Rough figures, taken from calculations and perturbed at random.

If approximate r2SCAN+rVV10 with HSE06 band edges is used for InGaP$_2$(100) [P$\bar{4}$m2] [zincblende (110)] on top of HgCdO$_2$(11$\bar{1}$) [C2/m], the resulting CBO (InGaP$_2$ relative to HgCdO$_2$) is about 1.48 eV.
Modelling phosphorene on HfS2 (remark: this method failed a lab check: barrier for holes) with approximate r2SCAN+rVV10 with HSE06 band edges, one finds that the VBO (HfS$_2$ relative to phosphorene) is about -1.03 eV.
The predicted trap level E$_t$ − E$_v$ (+1/0) for the (Mg$_{Ga}$–C$_{O}$) defect complex in β-Ga$_2$O$_3$ (C2/m) (remark: the host may rearrange around C_O–Mg_Ga(+1)), using approximate r2SCAN, is about 1.90 eV.
In approximate PBE0, the trap level E$_t$ − E$_v$ (0/−2) associated with Mg on Zr's site next to Si on Zr's site in monoclinic ZrO2 (P21/c) (remark: the host may rearrange around Mg_Zr–Si_Zr(0)) is 1.3 eV.
We consider Ga in a void on the film side of the a-Ti$_{0.50}$Si$_{0.50}$/Si interface (sample 25, site 2, coordinated by 2 Ti and 5 Si), for which the approximate r2SCAN (VASP, relaxed) ΔΦ$_{Bn}$ is about 0.07 eV.
For the (Sn$_{In}$–N$_{P}$) defect complex in zinc blende InP, the complex binding energy for neutral defects (energy released on pairing) expected from approximate HSE06 is 0.02 eV.
For the GaP/Si(001) interface containing Na interstitials (impurity sheet density 1.69×10¹⁴ cm⁻²), we find the approximate r2SCAN E(solute at interface) − E(solute in bulk GaP) to be about -0.19 eV.
Q: What is the approximate r2SCAN E$_{seg}$ (from bulk Si) for Ga incorporated on Ge or Si sites at the boundary between the Ge layer and the underlying Si(111) (impurity sheet density 1.95×10¹⁴ cm⁻²)? A: -0.50 eV.
Q: What is the approximate r2SCAN+rVV10 with HSE06 band edges CBO (In$_2$O$_3$ relative to Ca$_2$Ta$_2$O$_7$) for indium oxide (100) [Ia$\bar{3}$] on top of calcium pyrotantalate (100) [Fd$\bar{3}$m]? A: -2.22 eV.
